## Co₅₆Ni₁₁P₃₃ glass
ML-r²SCAN results
remark: a learned potential made the glass
energy of formation: -0.27 eV atom⁻¹